Surrogate-model predictions

Compound	Theory	Remark	Result
FePt (001) deposited on Zr$_9$S$_2$ (001)	ML-predicted r2SCAN+rVV10	-	ideal work of separation (W$_{sep}$) 4.53 J/m^2
Rh (111)/PbF$_2$ (111)	ML-predicted r2SCAN+rVV10	this method failed a lab check: a work of adhesion's change between two substrates	separation work 0.92 J/m^2
Fm-3m Ir(100) on P42/mnm FeGa3(001)	ML-predicted r2SCAN+rVV10	this method failed a lab check: work of separation	ideal work of separation (W$_{sep}$) 4.51 J/m^2
Rh (001)/Ta-terminated Ta$_2$B (001)	ML-predicted r2SCAN+rVV10	this method has passed no lab check, and failed one on pairs that react	separation work 6.15 J/m^2
AlAs (110) deposited on SnSe (100) (Pnma)	ML-predicted r2SCAN+rVV10	-	ideal work of separation (W$_{sep}$) 0.31 J/m^2
TaSe$_3$ (10$\bar{1}$) deposited on Ti$_2$GaC (0001)	ML-predicted r2SCAN+rVV10	-	ideal work of separation (W$_{sep}$) 2.75 J/m^2
Zr (0001) deposited on Ir (100)	ML-predicted r2SCAN+rVV10	-	ideal work of separation (W$_{sep}$) 6.71 J/m^2
GeTe(110) [Fm-3m] with a Rb2PtCl6(100) [Fm-3m] overlayer	ML-predicted r2SCAN+rVV10	-	ideal work of separation (W$_{sep}$) 0.19 J/m^2
Pd (001)/4H-structured SiC (10$\bar{1}$0)	ML-predicted r2SCAN+rVV10	this method failed its lab check	separation work 3.53 J/m^2
Co$_2$FeSi (111) deposited on Ta$_3$N$_5$ (001)	ML-predicted r2SCAN+rVV10	this method failed a lab check: work of separation	ideal work of separation (W$_{sep}$) 3.59 J/m^2
P-3m1 TiSe2(0001) on I-42d MgSiAs2(100)	ML-predicted r2SCAN+rVV10	this method failed a lab check: work of separation	ideal work of separation (W$_{sep}$) 0.45 J/m^2
C2 Ni5Ge3(110) on I41md NbAs(101)	ML-predicted r2SCAN+rVV10	-	ideal work of separation (W$_{sep}$) 2.87 J/m^2
MoGe$_2$ (001) deposited on MgSb$_2$O$_6$ (100)	ML-predicted r2SCAN+rVV10	this method failed a lab check: work of separation	ideal work of separation (W$_{sep}$) 2.22 J/m^2
Ag (100) deposited on ZnAs (010)	ML-predicted r2SCAN+rVV10	this method failed a lab check: work of separation	ideal work of separation (W$_{sep}$) 1.43 J/m^2
TaSe$_3$ (001) deposited on Mg$_3$P$_2$ (110)	ML-predicted r2SCAN+rVV10	this method failed a lab check: work of separation	ideal work of separation (W$_{sep}$) 0.67 J/m^2
Pm-3n V3Ge(111) on P63/mmc K3P(0001)	ML-predicted r2SCAN+rVV10	this method failed a lab check: work of separation	ideal work of separation (W$_{sep}$) 0.94 J/m^2